Estimates for ideal, clean interfaces

{"formula": "SrPd2 (110) on TaC (100)", "xc": "ML-predicted r2SCAN+rVV10", "work of separation per unit area [J m⁻²]": 2.21}
{"formula": "TiN (001) on top of PdCoO2 (01−12) (delafossite type)", "xc": "ML-predicted r2SCAN+rVV10", "remark": "this method has passed no lab check, and failed one on pairs that react", "interface separation energy [J m⁻²]": 1.81}
{"formula": "ZnCr2O4 (100) on InP (100)", "xc": "ML-predicted r2SCAN+rVV10", "work of separation per unit area [J m⁻²]": 2.25}
{"formula": "PdCoO2 (01-12) on RbHoSe2 (0001)", "xc": "ML-predicted r2SCAN+rVV10", "remark": "this method failed a lab check: work of separation", "work of separation per unit area [J m⁻²]": 0.37}
{"formula": "Ir3Ge7 (110) on NiAl (110)", "xc": "ML-predicted r2SCAN+rVV10", "work of separation per unit area [J m⁻²]": 2.75}
{"formula": "RuAs2 (010) on Ba3Nb2O8 (0001)", "xc": "ML-predicted r2SCAN+rVV10", "work of separation per unit area [J m⁻²]": 0.4}
{"formula": "Ta3Al2C (110) on Pt2Si (112)", "xc": "ML-predicted r2SCAN+rVV10", "work of separation per unit area [J m⁻²]": 4.09}
{"formula": "hexagonal Co (0001) on PdSi (101)", "xc": "ML-predicted r2SCAN+rVV10", "work of separation per unit area [J m⁻²]": 3.45}
{"formula": "Rh (110) on Al (100)", "xc": "ML-predicted r2SCAN+rVV10", "work of separation per unit area [J m⁻²]": 4.86}
{"formula": "Ti3O (0001) on B6O (0001)", "xc": "ML-predicted r2SCAN+rVV10", "remark": "this method failed a lab check: work of separation", "work of separation per unit area [J m⁻²]": 4.77}
{"formula": "Pm-3m Cu3Au(110) on Ia-3 Tm2O3(110)", "xc": "ML-predicted r2SCAN+rVV10", "remark": "this method failed a lab check: work of separation", "work of separation per unit area [J m⁻²]": 1.79}
{"formula": "Cu2MgSiSe4 (010) on CaCd2P2 (10-11)", "xc": "ML-predicted r2SCAN+rVV10", "work of separation per unit area [J m⁻²]": 0.58}
{"formula": "NdZn (111) on Nb2C (201)", "xc": "ML-predicted r2SCAN+rVV10", "work of separation per unit area [J m⁻²]": 3.24}
{"formula": "PtSi (011) on t-HfO2 (001)", "xc": "ML-predicted r2SCAN+rVV10", "remark": "this method failed a lab check: work of separation", "work of separation per unit area [J m⁻²]": 1.42}
{"formula": "P63/mmc Ho(10-10) on Pnma Ni2Ge(001)", "xc": "ML-predicted r2SCAN+rVV10", "work of separation per unit area [J m⁻²]": 3.93}
{"formula": "Y (0001) on top of Co-terminated CoSi (111) (FeSi type)", "xc": "ML-predicted r2SCAN+rVV10", "remark": "this method has passed no lab check, and failed one on pairs that react", "interface separation energy [J m⁻²]": 3.6}
{"formula": "Fm-3m LaMg3(110) on I-42d AgInTe2(110)", "xc": "ML-predicted r2SCAN+rVV10", "remark": "this method failed a lab check: work of separation", "work of separation per unit area [J m⁻²]": 1.4}
{"formula": "Ge (111) on SrZnO2 (001)", "xc": "ML-predicted r2SCAN+rVV10", "work of separation per unit area [J m⁻²]": 1.48}
{"formula": "ZrB12 (111) on Si (100)", "xc": "ML-predicted r2SCAN+rVV10", "remark": "this method failed a lab check: work of separation", "work of separation per unit area [J m⁻²]": 3.11}
{"formula": "YGe (001) on MgSiAs2 (110)", "xc": "ML-predicted r2SCAN+rVV10", "remark": "this method failed a lab check: work of separation", "work of separation per unit area [J m⁻²]": 1.46}
{"formula": "RbGeI3 (110) on ScNiSb (110)", "xc": "ML-predicted r2SCAN+rVV10", "work of separation per unit area [J m⁻²]": 1.27}
{"formula": "I41/amd Sn(101) on P63/mmc Nb2GaC(0001)", "xc": "ML-predicted r2SCAN+rVV10", "work of separation per unit area [J m⁻²]": 3.37}
{"formula": "PaIr3 (100) on CoSi2 (110)", "xc": "ML-predicted r2SCAN+rVV10", "work of separation per unit area [J m⁻²]": 4.7}
{"formula": "PdCoO2 (01-15) on RuO2 (101)", "xc": "ML-predicted r2SCAN+rVV10", "work of separation per unit area [J m⁻²]": 1.83}